Machine-learning estimates, not calculations

ML-estimated r²SCAN+rVV10 predicts that the ThN (100) [Fm-3m]/SrZrO3 (100) [Pm-3m] interface (remark: this method failed a lab check: work of separation) has an interfacial work of separation of 1.66 J/m2. ML-estimated r²SCAN+rVV10 predicts that the Ru2Si (010) [Pnma]/W (110) [Pm-3n] interface has an interfacial work of separation of 5.35 J/m2. ML-estimated r²SCAN+rVV10 predicts that the WC (10-10) [P-6m2]/RbHoSe2 (10-11) [R-3m] interface (remark: this method failed a lab check: work of separation) has an interfacial work of separation of 0.53 J/m2. ML-estimated r²SCAN+rVV10 gives the NbPd3 (001) [I4/mmm]/SrZnF4 (001) [I41/a] interface (remark: this method failed a lab check: work of separation) an interfacial work of separation of 1.82 J/m2. ML-estimated r²SCAN+rVV10 gives Fm-3m CaSe(100) on R-3 Ba2BiSbO6(01-12) an interfacial work of separation of 0.73 J/m2. ML-estimated r²SCAN+rVV10 gives the Pt (111) [Fm-3m]/LaRu2 (111) [Fd-3m] interface an interfacial work of separation of 3.87 J/m2. ML-estimated r²SCAN+rVV10 predicts that Fm-3m HgPo(100) on I4/mmm SrGa4(103) has an interfacial work of separation of 1.07 J/m2. ML-estimated r²SCAN+rVV10 gives the Cu3AsS4 (010) [Pmn21]/RuAl2 (111) [Fddd] interface an interfacial work of separation of 2.24 J/m2. ML-estimated r²SCAN+rVV10 gives the Cu3Sn (100) [Pmmn]/NbGa3 (101) [I4/mmm] interface an interfacial work of separation of 2.68 J/m2. ML-estimated r²SCAN+rVV10 gives the Co2AlSi2 (11-20) [P-3m1]/Ga2O3 (100) [C2/m] interface (remark: this method failed a lab check: work of separation) an interfacial work of separation of 0.63 J/m2. ML-estimated r²SCAN+rVV10 gives the Ni3Si (110) [Pm-3m]/Bi2Ru2O7 (100) [Fd-3m] interface an interfacial work of separation of 2.51 J/m2. ML-estimated r²SCAN+rVV10 predicts that the Al (111) [Fm-3m]/TiSi (001) [Pnma] interface has an interfacial work of separation of 2.36 J/m2. ML-estimated r²SCAN+rVV10 predicts that R-3m Pt2Te3(0001) on Cmcm AgCuS(001) (remark: this method failed a lab check: work of separation) has an interfacial work of separation of 0.58 J/m2. ML-estimated r²SCAN+rVV10 gives the PaAs (100) [Fm-3m]/Ba2CaWO6 (110) [I4/m] interface (remark: this method failed a lab check: work of separation) an interfacial work of separation of 2.2 J/m2. ML-estimated r²SCAN+rVV10 predicts that Cmce Ga(100) on Fm-3m SrSe(100) (remark: this method failed a lab check: work of separation) has an interfacial work of separation of 0.61 J/m2. ML-estimated r²SCAN+rVV10 gives the CuAl2 (110) [I4/mcm]/Rb2O (111) [Fm-3m] interface (remark: this method failed a lab check: work of separation) an interfacial work of separation of 1.41 J/m2. ML-estimated r²SCAN+rVV10 predicts that the ZnGeP2 (100) [I-42d]/MgTe (11-20) [P63mc] interface has an interfacial work of separation of 0.79 J/m2. ML-estimated r²SCAN+rVV10 gives Pnma PdSi(101) on R-3m RbNdO2(10-14) (remark: this method failed a lab check: work of separation) an interfacial work of separation of 0.9 J/m2. ML-estimated r²SCAN+rVV10 gives the TiSb2 (110) [I4/mcm]/Co2FeGa (100) [Fm-3m] interface an interfacial work of separation of 2.78 J/m2. ML-estimated r²SCAN+rVV10 predicts that the Au (110) [Fm-3m]/YbPd (110) [Pm-3m] interface has an interfacial work of separation of 2.79 J/m2. ML-estimated r²SCAN+rVV10 predicts that the FePt (101) [P4/mmm]/MnAl (001) [P4/mmm] interface has an interfacial work of separation of 4.13 J/m2. ML-estimated r²SCAN+rVV10 gives Pm-3m NdZn(111) on P63/mmc BaAgP(11-20) (remark: this method failed a lab check: work of separation) an interfacial work of separation of 1.64 J/m2. ML-estimated r²SCAN+rVV10 gives the TiC (100) [Fm-3m]/ScPtSb (100) [F-43m] interface (remark: this method failed a lab check: work of separation) an interfacial work of separation of 1.63 J/m2. ML-estimated r²SCAN+rVV10 gives the Ta2Si (211) [I4/mcm]/LiH (100) [Fm-3m] interface (remark: this method failed a lab check: work of separation) an interfacial work of separation of 1.25 J/m2. ML-estimated r²SCAN+rVV10 predicts that La (111)/tungsten carbide-type TaN (10−10) (remark: this method has passed no lab check, and failed one on pairs that react) has an interfacial work of separation of 2.71 J/m2. ML-estimated r²SCAN+rVV10 predicts that the KHoS2 (10-14) [R-3m]/YSF (10-10) [P63/mmc] interface has an interfacial work of separation of 0.53 J/m2. ML-estimated r²SCAN+rVV10 gives Pm-3m AuZn(110) on P63/m AcCl3(10-10) (remark: this method failed a lab check: work of separation) an interfacial work of separation of 0.35 J/m2. ML-estimated r²SCAN+rVV10 gives Fd-3m ZrW2(110) on Pnma YFeO3(100) (remark: this method failed a lab check: work of separation) an interfacial work of separation of 3.33 J/m2. ML-estimated r²SCAN+rVV10 predicts that the VN (100) [Fm-3m]/Zr3Te (100) [I-4] interface has an interfacial work of separation of 2.25 J/m2. ML-estimated r²SCAN+rVV10 predicts that the HoS (100) [Fm-3m]/MgAs4 (100) [P41212] interface (remark: this method failed a lab check: work of separation) has an interfacial work of separation of 1.03 J/m2. ML-estimated r²SCAN+rVV10 predicts that the RbAu (100) [Pm-3m]/InGaN2 (010) [Pmc21] [wurtzite (10-10)] interface has an interfacial work of separation of 1.04 J/m2. ML-estimated r²SCAN+rVV10 predicts that P42/mnm Ti2N(210) on P63/mmc Nb2AlC(0001) has an interfacial work of separation of 4.67 J/m2.